# Approximate values from a learned model for possibly hypothetical materials

- 30.7Al2O3·22.8Bi2O3·42.5HfO2·3.9La2O3 glass: ML-r2SCAN with HSE06's shift (remark: a learned potential made the glass; this method failed a lab check) estimated optical band gap (Tauc) 3.93 eV
- Si4Te74Se22 glass: ML-r2SCAN with HSE06's shift (remark: a learned potential made the glass; this method failed a lab check) estimated optical band gap (Tauc) 0.61 eV
- 73.4TeO2·26.6B2O3 glass: ML-r2SCAN with HSE06's shift (remark: a learned potential made the glass; this method failed a lab check) estimated optical band gap (Tauc) 3.73 eV
- amorphous Hf37Si25Zr24Y14 oxide: ML-r2SCAN with HSE06's shift (remark: a learned potential made the glass; this method failed a lab check) estimated optical band gap (Tauc) 5.52 eV
- amorphous Ti79Zr14Pb7 oxide: ML-r2SCAN with HSE06's shift (remark: a learned potential made the glass; this method failed a lab check) estimated optical band gap (Tauc) 3.92 eV
- 55.4TiO2·31.6ZrO2·13Nb2O5 glass: ML-r2SCAN with HSE06's shift (remark: a learned potential made the glass; this method failed a lab check) estimated optical band gap (Tauc) 4.14 eV
- Ge7Sb12Te34S47 glass: ML-r2SCAN with HSE06's shift (remark: a learned potential made the glass; this method failed a lab check) estimated optical band gap (Tauc) 0.93 eV
- Zr0.71B0.24Si0.05O0.752N0.752 glass: ML-r2SCAN with HSE06's shift (remark: a learned potential made the glass; this method failed a lab check) estimated optical band gap (Tauc) 3.23 eV
- amorphous La77Ta13Pt10 oxide: ML-r2SCAN with HSE06's shift (remark: a learned potential made the glass; this method failed a lab check) estimated optical band gap (Tauc) 4.38 eV
- amorphous Al53Cu47 oxide: ML-r2SCAN with HSE06's shift (remark: a learned potential made the glass; this method failed a lab check) estimated optical band gap (Tauc) 3.82 eV
- amorphous Ge37In20Se26Te17: ML-r2SCAN with HSE06's shift (remark: a learned potential made the glass; this method failed a lab check) estimated optical band gap (Tauc) 0.38 eV
- W14In6Sb31Se49 glass: ML-r2SCAN with HSE06's shift (remark: a learned potential made the glass; this method failed a lab check) estimated optical band gap (Tauc) 1.15 eV
- 38.3Al2O3·58.2TiO2·3.5Nb2O5 glass: ML-r2SCAN with HSE06's shift (remark: a learned potential made the glass; this method failed a lab check) estimated optical band gap (Tauc) 4.21 eV
- 68.5HfO2·10.5La2O3·21GeO2 glass: ML-r2SCAN with HSE06's shift (remark: a learned potential made the glass; this method failed a lab check) estimated optical band gap (Tauc) 5.42 eV
- In7Sb59Se34 glass: ML-r2SCAN with HSE06's shift (remark: a learned potential made the glass; this method failed a lab check) estimated optical band gap (Tauc) 0.36 eV
- In16Se69S15 glass: ML-r2SCAN with HSE06's shift (remark: a learned potential made the glass; this method failed a lab check) estimated optical band gap (Tauc) 1.34 eV
- In9Sb45Se46 glass: ML-r2SCAN with HSE06's shift (remark: a learned potential made the glass; this method failed a lab check) estimated optical band gap (Tauc) 0.64 eV
- amorphous Pb47Hf29La15W9 oxide: ML-r2SCAN with HSE06's shift (remark: a learned potential made the glass; this method failed a lab check) estimated optical band gap (Tauc) 3.17 eV
- 72.1ZrO2·18.6SiO2·9.3Ta2O5 glass: ML-r2SCAN with HSE06's shift (remark: a learned potential made the glass; this method failed a lab check) estimated optical band gap (Tauc) 5.05 eV
- Si33As26Te24Se17 glass: ML-r2SCAN with HSE06's shift (remark: a learned potential made the glass; this method failed a lab check) estimated optical band gap (Tauc) 1.31 eV
- amorphous Zn59W25Ge16 oxide: ML-r2SCAN with HSE06's shift (remark: a learned potential made the glass; this method failed a lab check) estimated optical band gap (Tauc) 4.02 eV
- 46.4ZrO2·19Ta2O5·34.5TeO2 glass: ML-r2SCAN with HSE06's shift (remark: a learned potential made the glass; this method failed a lab check) estimated optical band gap (Tauc) 4.21 eV
- 69.2MgO·22.7WO3·8.1Al2O3 glass: ML-r2SCAN with HSE06's shift (remark: a learned potential made the glass; this method failed a lab check) estimated optical band gap (Tauc) 4.46 eV
- amorphous Hf32Sc28Al21La19 oxynitride with 40% N: ML-r2SCAN with HSE06's shift (remark: a learned potential made the glass; this method failed a lab check) estimated optical band gap (Tauc) 3.56 eV